Every entry in this file is a machine-learned estimate of what the listed functional would return, not a calculated or measured result. Some random noise has been added.

For Ru(0001) on HfO2(001) (baddeleyite structure) with 8.8e14 B atoms per square centimetre trapped beneath the film (remark: not checked against measurements), the relaxed adhesion energy (work per area to split the interface, minimized over which surface keeps the impurity) at the ML-r2SCAN level of theory is 1.5 J/m2.
Here the relaxed separation work for the Pd(001)-on-NbN(001) (rock salt structure) interface carrying H impurities at 3.1e14 cm⁻² (remark: this method has passed no lab check, and failed one on pairs that react) is given by ML-r2SCAN+rVV10 as 2.6 J/m2.
Estimated segregation energy (dopant energy at the best interface site minus that inside the semiconductor) for the W interstitial where Ti3Pt5 meets Si(111) (remark: an idealized interface) (ML-r2SCAN): -2.1 eV.
Entry for the ErAu/Si(111) interface with the Sn_Si substitutional defect (remark: an idealized interface): ML-r2SCAN energy of segregation (dopant at the optimal interface site minus dopant in the semiconductor) = -0.7 eV.
With the ML-r2SCAN functional, the relaxed film-substrate work of separation for Nb(110) bonded to SrO-ended SrTiO3(001) (cubic perovskite structure) with C at 9.9 atoms per nm² in between (remark: not checked against measurements) works out to about 1.19 J/m².
Note that the ML-r2SCAN impurity-modified work of separation for K(110) deposited over S at a coverage of 1.33 ML on rock salt-type MgO(110) (remark: not checked against measurements) is 0.1 J/m2.
Property: impurity-modified work of separation; system: the Ir(111)/antifluorite-type Na2O(111) interface after the addition of Cr at an areal density of 5.8 nm^-2 (remark: this method failed a lab check: a work of adhesion's change between two substrates); ML-r2SCAN+rVV10 value: about 2.60 J/m2.
For the amorphous Zr0.9Al0.1O1.95/Si(001) interface with a single N interstitial (remark: an idealized interface; a learned potential made the glass), we find the ML-r2SCAN bulk-to-interface transfer energy (dopant energy at the best interface site minus that in the semiconductor) to be -1.0 eV.
The ML-r2SCAN prediction for the relaxed separation work (lower of the values for leaving the impurity on the film or on the substrate) of an interface holding 4.2e14 Mn atoms per square centimetre between Ag(111) and Zr-ended orthorhombic perovskite-type CaZrO3(010) (remark: not checked against measurements) is 1.0 J/m2.
The neutral binding energy (referenced to the two isolated neutral defects, positive if pairing is favoured) for Li substituting for Al immediately neighbouring the Pd interstitial in wurtzite AlN, according to ML-HSE06, is about 5.8 eV.
Entry for the Au(001)/lithium niobate-type LiTaO3(10-10) boundary decorated with Cl impurities at 1.3e15 cm⁻² (remark: this method failed a lab check: a work of adhesion's change between two substrates): ML-r2SCAN+rVV10 work of separation (relaxed separated slabs minus the joined interface, per unit area, with the impurity on its preferred side) = about 0.7 J/m².
For the 1NN complex of one W atom in an interstitial position with one B atom in an interstitial position in bixbyite Sc2O3, the ML-HSE06 pair binding energy (energy of the isolated neutral defects minus that of the neutral pair) is 1.10 eV.
The ML-HSE06 result for the defect-pair binding energy of the nearest-neighbour pair of one Al atom adsorbed on the sheet and Mn occupying one Mo site in monolayer MoSe2 (remark: all defects neutral) is 1.2 eV.
The table lists the ML-HSE06 interstitial detachment energy (cost of moving the added interstitial far from the cluster, all species neutral) for germanium containing the H_i defect attached to a vacant site bordered by one Te in substitutional positions as about 2.37 eV.
The ML-HSE06 interstitial detachment energy (cost of moving the added interstitial far from the cluster, all species neutral) for the defect in Si (Fd-3m) made by adding the B_i defect to a cluster of two Te substituted next to a vacancy is about 3.84 eV.
